ML estimates for real and hypothetical materials (not calculations).

Formula; Space group; Case; Method; Remark; Result
glassy S0.37Ge0.24Sb0.22Te0.09Ga0.08; -; -; ML-r2SCAN+D3; a learned potential made the glass; predicted band gap excluding tail states 1.33 eV
orthorhombic Ag2GeS3; Cmc2_1; -; ML-r2SCAN; -; hole effective mass 1.24 mₑ
Mo host with Hg solute at T = 500 K; -; -; ML-r2SCAN; -; free energy change per solute atom on segregation from the bulk to grain boundaries -1.31 eV
R-3 Ba2BiSbO6(01-12) on P63/mmc Ti2InN(0001); -; -; ML-r2SCAN+rVV10; this method failed a lab check; work of separation 3.21 J m-2
Y3GaO6(110) covered by Cu(100); -; -; ML-r2SCAN+rVV10 with HSE06 band edges; this method failed a lab check; n-type Schottky barrier 2.07 eV
Fe2As3P; Pm; -; ML-G₀W₀@HSE06 with spin-orbit coupling; -; predicted bandgap 0.91 eV
monoclinic TiInK2I6; C2/m; -; ML-r2SCAN+U+rVV10; -; predicted bandgap 1.06 eV
glassy Ta0.92La0.04P0.04O2.46; -; -; ML-r2SCAN+rVV10; a learned potential made the glass; modulus of elasticity 87 GPa
monoclinic Cd2K2SeO6; C2/m; -; ML-HSE06; -; predicted bandgap 3.23 eV
triclinic Al7SbTe16O44; P1; -; ML-r2SCAN; without LO-TO splitting; highest optical phonon frequency at Γ 869 cm-1
TiN(001)/Co2Si-structured Ni2Si(100) stack; -; -; ML-r2SCAN+rVV10; this method failed a lab check; work of separation 2.27 J m-2
trigonal PbPdBi2In2O10; P3; -; ML-r2SCAN+rVV10; -; predicted bandgap 1.18 eV
tetragonal PtCo2TiSr6O13; I4mm; -; ML-r2SCAN+U; without LO-TO splitting; highest optical phonon frequency at Γ 731 cm-1
monoclinic TlGeTe2; P2_1/c; (100) facet; ML-r2SCAN+rVV10; -; valence band maximum below the vacuum level 4.43 eV
amorphous SiO2/HfO2 with an oxide layer of 75% Sm and 25% Ba; -; -; ML-r2SCAN; "a learned potential made the glass; this method failed a lab check; the HfO2 is largely crystalline"; threshold voltage shift -0.791 V
triclinic C13H12YF2N3; P-1; -; ML-HSE06; -; predicted bandgap 3.64 eV
amorphous Nb55Al37P8 oxide; -; -; ML-r2SCAN with HSE06's shift; "a learned potential made the glass; this method failed a lab check"; predicted Tauc optical gap 4.37 eV
Cu3TaTe4(100) covered by ZrSi2(021); -; -; ML-r2SCAN+rVV10 with HSE06 band edges; this method failed a lab check; n-type Schottky barrier 0.85 eV
monoclinic W2TiO8; P2/c; (011) facet; ML-r2SCAN; -; valence band maximum below the vacuum level 8.96 eV
CaF2(110)/KMgF3(100) stack; -; -; ML-r2SCAN+rVV10; this method failed a lab check; work of separation 0.93 J m-2
rhombohedral Ga4Mn; R-3c; (0001) facet; ML-r2SCAN+rVV10; -; workfunction 4.36 eV
BaxPb1−xHfO3 (x = 0.5)/BaSnxTi1−xO3 (x = 0.25) heterojunction grown on Sr0.5Pb0.5Zr0.5Ti0.5O3(001); -; -; an ML model of a dielectric-dependent hybrid with spin–orbit coupling; this method failed a lab check; conduction band step from the first layer to the second layer -1.03 eV
amorphous Al66Zr30Sc4 oxide; -; -; ML-r2SCAN+rVV10; a learned potential made the glass; formation energy per atom -3.39 eV/atom
Cu2CdTiSe4; I-42m; -; ML-r2SCAN; -; hole effective mass 1.26 mₑ
I4/mmm Na2HgO2(110) on F-43m ZnSe(110); -; -; ML-r2SCAN+rVV10 with HSE06 band edges; -; valence band step from the substrate to the film -1.69 eV
tetragonal PdMoW2; P4/nmm; (101) facet; ML-r2SCAN; -; workfunction 4.31 eV
amorphous Hf0.7Ta0.3O2.15 on monolayer MoSe2; -; -; ML-r2SCAN with hybrid band edges; "a learned potential made the glass; this method failed a lab check"; CBO (insulator relative to the semiconductor) 1.40 eV
orthorhombic ordered Sc0.75Ga0.25N; Pmn2_1; -; ML-HSE06; -; ε∞ 5.83
rhombohedral ordered Cs2I0.5Cl0.5; R-3m; (11-23) facet; ML-r2SCAN; -; surface energy σ 0.08 J m-2
RuSb2(110)/SnO(001) heterojunction; -; -; ML-r2SCAN+rVV10 with HSE06 band edges; -; valence band step from the substrate to the film -0.26 eV
R-3m LaCuO2(01-12) on R3m MoS2(0001); -; -; ML-r2SCAN+rVV10; this method failed a lab check; work of separation 0.43 J m-2
tetragonal gadolinium orthoniobate; I4_1/amd; -; ML-r2SCAN; -; r2SCAN-BTE orientationally averaged lattice thermal conductivity at room temperature in the isotopically pure limit 6.7 W m⁻¹ K⁻¹